Surrogate-model predictions for real and hypothetical materials:

Calculations on the (113) surface of SrPbF4 in P4/mmm with ML-r²SCAN yield an E_vac − E_VBM of 6.8 eV.
Calculations on a LiSc3O5(010) slab in Pnma, no. 62 with ML-r²SCAN+rVV10 yield an E_vac − E_VBM of 5.9 eV.
Calculations on a FrCs6VB2C3O15(101) slab in P-1, no. 2 with ML-r²SCAN yield an E_vac − E_VBM of 4.0 eV.
Calculations on a CdSc2S4(110) slab in P4/nbm, no. 125 with ML-r²SCAN yield an E_vac − E_VBM of 6.1 eV.